Estimated by a model fitted to DFT

ML-predicted r2SCAN+rVV10 run on Fm-3m Au(110) on R-3m NiBr2(0001) (remark: this method failed a lab check: work of separation) finished: work per unit area to separate the interface into two free surfaces = 0.47 J m-2
ML-predicted r2SCAN+rVV10 run on cubic CdS(100)/orthorhombic OsP2(101) interface finished: work per unit area to separate the interface into two free surfaces = 1.59 J m-2
ML-predicted r2SCAN+rVV10 run on C15 NdMg2(111)/hexagonal Ru(0001) interface finished: work per unit area to separate the interface into two free surfaces = 3.49 J m-2
ML-predicted r2SCAN+rVV10 run on bcc Na(110)/orthorhombic YGe(111) interface finished: work per unit area to separate the interface into two free surfaces = 0.81 J m-2
ML-predicted r2SCAN+rVV10 run on monoclinic ZnSiO3(100)/cubic Ge(111) interface finished: work per unit area to separate the interface into two free surfaces = 1.25 J m-2
ML-predicted r2SCAN+rVV10 run on orthorhombic YGe(010)/tetragonal Cu2S(100) interface (remark: this method failed a lab check: work of separation) finished: work per unit area to separate the interface into two free surfaces = 1.8 J m-2
ML-predicted r2SCAN+rVV10 run on SnO2(100) (rutile type) with a Li(110) overlayer (remark: this method failed a lab check: a work of adhesion's change between two substrates) finished: reversible work per unit area to separate the interface into two free surfaces = 2.99 J m-2
ML-predicted r2SCAN+rVV10 run on CsCl-type LiTl(111)/L12 Ni3Si(100) interface finished: work per unit area to separate the interface into two free surfaces = 2.67 J m-2
ML-predicted r2SCAN+rVV10 run on rutile RuO2(100)/tetragonal CuInS2(110) interface (remark: this method failed a lab check: work of separation) finished: work per unit area to separate the interface into two free surfaces = 0.87 J m-2
ML-predicted r2SCAN+rVV10 run on cubic NiAl(110)/L12 HfIr3(100) interface finished: work per unit area to separate the interface into two free surfaces = 4.93 J m-2
ML-predicted r2SCAN+rVV10 run on zircon-type TaBO4(100)/cubic Ag3PO4(110) interface finished: work per unit area to separate the interface into two free surfaces = 0.88 J m-2
ML-predicted r2SCAN+rVV10 run on orthorhombic CaTiO3(010)/orthorhombic Y3TaO7(010) interface finished: work per unit area to separate the interface into two free surfaces = 1.37 J m-2
ML-predicted r2SCAN+rVV10 run on cubic CaO(100)/hexagonal GaN(11-20) interface finished: work per unit area to separate the interface into two free surfaces = 0.83 J m-2
ML-predicted r2SCAN+rVV10 run on β-Mo2N(001)/hexagonal MnSb(10-10) interface finished: work per unit area to separate the interface into two free surfaces = 2.2 J m-2
ML-predicted r2SCAN+rVV10 run on orthorhombic CaAg(010)/cubic MgPd(100) interface finished: work per unit area to separate the interface into two free surfaces = 2.6 J m-2
ML-predicted r2SCAN+rVV10 run on Pm-3m BaMoO3(100) on R-3m PdCoO2(01-15) finished: work per unit area to separate the interface into two free surfaces = 1.95 J m-2